# ML estimates (not simulated directly)

When a (130)-oriented orthorhombic WP surface (Cmcm) is calculated with ML-r2SCAN, the WF is 4.7 eV.